Approximate values: calculated results with some random noise added.

In approximate hybrid DFT (HSE06), the pair binding energy (positive = bound) for Fermi energy at the conduction band edge associated with F on S's site next to a vacancy of S in 2H-MoS2 (P63/mmc) is about -0.12 eV.
The short answer is that the approximate hybrid DFT (HSE06) pair binding energy (positive = bound) for neutral pair from neutral constituents for As on N's site next to Si on Ga's site in wurtzite GaN (P63mc) is -0.2 eV.
Evaluating the CBO (second layer − the first layer) for InAs0.25Sb0.75/In0.625Ga0.375Sb on In0.25Al0.75Sb(001) (remark: a layer has next to no gap) with approximate HSE06 with spin–orbit coupling gives about 0.64 eV.
When HfS3(001) with a FeAl6(100) overlayer (remark: this method failed a lab check: work of separation) is treated with approximate r2SCAN+rVV10, the interface separation energy is about 1.29 J/m².
For substitutional Bi on the Ge site at the GaAs/Ge(001) interface (incorporated dose: 1.55x10^14 at/cm2), the energy on the substitutional site in the interior of Ge relative to the main interface site expected from approximate hybrid DFT (HSE06) is about -0.01 eV.
[approximate hybrid DFT (HSE06)] The metastable E_CBM - E(2-/3-) for an Al-on-Hf substitution complexed with a W-on-Hf substitution in ordered Hf0.5Zr0.5O2 (Pc, monoclinic, ordered alloy) is about 0.66 eV.
The approximate DFT (r2SCAN) data give the partition energy ΔE_part (in Ge relative to in Si) for N substituting for Ge or Si at the Ge/Si(001) heterointerface (incorporated dose: 1.69x10^14 at/cm2) (remark: another sort of site lies lower) as 0.42 eV.
Approximate HSE06 with spin–orbit coupling predicts the VBO (first layer − the second layer) for GaAs0.375Sb0.625/In0.4375Al0.0625Ga0.5As on a (001) In0.5625Ga0.4375As substrate to be about 0.4 eV.
The short answer is that the approximate r2SCAN+rVV10 with HSE06 band edges p-type barrier height for PtCoO2(01-12) on top of NbFeSb(110) (remark: this method failed a lab check: a barrier's change between two metals on one substrate) is 0.24 eV.
